crystal, symmetry, system, theory, remark, result
Hf2 Mo1 Nb1 Ni3 O11, P42nm, -, ML-r2SCAN+U, -, mh* 9.8 m0
Hg0.6875Cd0.3125Te/Hg0.375Cd0.625S0.25Te0.75 on CdSe0.25Te0.75(001), -, -, ML-HSE06 + spin-orbit coupling, this method failed a lab check, conduction band offset (Hg0.375Cd0.625S0.25Te0.75 relative to Hg0.6875Cd0.3125Te) 0.17 eV
"InGaAs (37.5% In)/InGaAs (43.75% In) heterostructure, strained to GaSb (110)", -, -, ML-HSE06 + spin-orbit coupling, this method failed a lab check, valence band offset (In0.375Ga0.625As relative to In0.4375Ga0.5625As) 0.03 eV
a-Zr0.68La0.18Hf0.14O1.91, -, -, ML-r2SCAN+rVV10, a learned potential made the glass, density (d) 6.19 g/cm³
P63/mmc Ti(0001) on I41md TaP(103), -, -, ML-r2SCAN+rVV10, this method failed a lab check, separation work 4.43 J/m2
Pd(001) on ZnO(10−10) (wurtzite structure), -, -, ML-r2SCAN+rVV10 with HSE06 band edges, -, Schottky barrier height for electrons 0.63 eV
Cu1 Pd5 Zn2, Pbam, -, ML-r2SCAN, -, plasma frequency ωp 4.86 eV
Pd, Pm-3n, dilute Se solute, ML-r2SCAN, -, solution enthalpy referenced to the pure solute element -0.19 eV
Ag5 Co4, P-1, (11-2)-oriented surface, ML-r2SCAN, -, specific surface energy 1.14 J/m2
amorphous silicon hafnium oxynitride (Si0.89Hf0.11O0.743N0.838), -, -, ML-r2SCAN, a learned potential made the glass, static k value 7.7
X2 oxyorthosilicate-structured Y2SiO5(−111) covered by Sb(0001), -, -, ML-r2SCAN+rVV10 with HSE06 band edges, -, Schottky barrier height for electrons 3.48 eV
a-SiO2/a-HfO2 (oxide layer: 75% V + 25% Mo), -, -, ML-r2SCAN, a learned potential made the glass; this method failed a lab check; the HfO2 is largely crystalline, shift in threshold voltage -0.239 V
Ga16 Rh8 Si1 U1 Zr6, R3, -, ML-r2SCAN, -, modulus of rigidity 62 GPa
Ge1 Mo1 O6 Sn1, P42nm, -, ML-HSE06, -, predicted band gap Eg 1.77 eV
In/diamond(110) stack, -, -, ML-r2SCAN with HSE06 band edges, this method failed a lab check, Schottky barrier height for electrons 4.09 eV
TiO2(001) (anatase type) covered by Sb(0001), -, -, ML-r2SCAN+rVV10 with HSE06 band edges, -, Schottky barrier height for electrons 0.25 eV